Estimates for ideal, clean interfaces

According to estimated r²SCAN+rVV10, a film of tetragonal Nb$_3$Si$_2$(100) on orthorhombic BaAg$_2$(011) has a work of separation of 1.8 J/m^2.
At the estimated r²SCAN+rVV10 level, F-43m ZnS(110) on Fd-3m Ag2MoO4(110) shows a work of separation of 0.9 J/m^2.
At the estimated r²SCAN+rVV10 level, a film of cubic Rb$_2$SnCl$_6$(100) on tetragonal AuI(001) shows a work of separation of 0.2 J/m^2.
At the estimated r²SCAN+rVV10 level, a film of rhombohedral Ti$_2$O$_3$(11$\bar{2}$0) on orthorhombic ScGe(010) shows a work of separation of 1.5 J/m^2.
According to estimated r²SCAN+rVV10, a film of orthorhombic MoP$_2$(111) on trigonal AgScSe$_2$(10$\bar{1}$0) (remark: this method failed a lab check: work of separation) has a work of separation of 1 J/m^2.
According to estimated r²SCAN+rVV10, a film of cubic Mo$_3$Ga(110) on hexagonal WSe$_2$(0001) (remark: this method failed a lab check: work of separation) has a work of separation of 1.2 J/m^2.
According to estimated r²SCAN+rVV10, a film of tetragonal NbPd$_3$(001) on cubic YIr$_2$(111) has a work of separation of 4.1 J/m^2.
At the estimated r²SCAN+rVV10 level, Pnma PtSi(100) on Pm-3m CuAu3(100) shows a work of separation of 2.8 J/m^2.
At the estimated r²SCAN+rVV10 level, a film of rhombohedral KLaO$_2$(0001) on hexagonal WS$_2$(0001) shows a work of separation of 0.3 J/m^2.
At the estimated r²SCAN+rVV10 level, a film of orthorhombic PdSi(011) on body-centered cubic Ra(110) shows a work of separation of 1.9 J/m^2.
According to estimated r²SCAN+rVV10, a film of B2 TbZn(100) on orthorhombic SrGd$_2$O$_4$(001) (remark: this method failed a lab check: work of separation) has a work of separation of 1.5 J/m^2.
At the estimated r²SCAN+rVV10 level, a film of FeB-type ZrGe(010) on B1 ErAs(100) shows a work of separation of 1.6 J/m^2.